Learned estimates of DFT results (not first-principles results):

Calculations on the (010) Ti9Re7Ni2 surface [Cmmm] with ML-r²SCAN yield a vacuum work function of 4.51 eV. Calculations on N_{Al} in Ca9AlB3N10 [Pm] with ML-r2SCAN with HSE06 band edges (remark: further charges may be stable) yield a (0/+) CTL above the VBM of 1.01 eV.